ML-r²SCAN gives an amorphous SiO2/HfO2 gate stack with 75% Sm–25% Ho oxide dipole layer (remark: a learned potential made the glass; this method failed a lab check; the HfO2 is largely crystalline) a gate threshold voltage shift of -0.462 V.
ML-r²SCAN predicts that an amorphous SiO2/HfO2 gate stack with 75% Lu–25% Pm oxide dipole layer (remark: a learned potential made the glass; this method failed a lab check; the HfO2 is largely crystalline) has a gate threshold voltage shift of -0.315 V.